Estimates for ideal, clean interfaces

{"compound": "Pt (111) on top of Zr3GeO8 (001)", "method": "estimated r2SCAN+rVV10", "remark": "this method failed a lab check: work of separation", "work of separation W_sep [J/m²]": 1.2}
{"compound": "Nb3B4 (001) on top of Ag3PS4 (100)", "method": "estimated r2SCAN+rVV10", "remark": "this method failed a lab check: work of separation", "work of separation W_sep [J/m²]": 2.7}
{"compound": "V2GaC (10-10) on top of AlWO4 (20-1)", "method": "estimated r2SCAN+rVV10", "remark": "this method failed a lab check: work of separation", "work of separation W_sep [J/m²]": 1.7}
{"compound": "Im-3m K(100) on Im-3m Na(110)", "method": "estimated r2SCAN+rVV10", "work of separation W_sep [J/m²]": 0.3}
{"compound": "Pb2ZrTiO6 (110) [perovskite (100)] on top of AgLaOS (102)", "method": "estimated r2SCAN+rVV10", "work of separation W_sep [J/m²]": 1.5}
{"compound": "ZnSnF6 (01-12) on top of BiNbO4 (010)", "method": "estimated r2SCAN+rVV10", "work of separation W_sep [J/m²]": 0.2}
{"compound": "CuAu (001) on top of W2B (001)", "method": "estimated r2SCAN+rVV10", "work of separation W_sep [J/m²]": 4.8}
{"compound": "MgO2H2 (0001) on top of CaZn2P2 (0001)", "method": "estimated r2SCAN+rVV10", "work of separation W_sep [J/m²]": 0.4}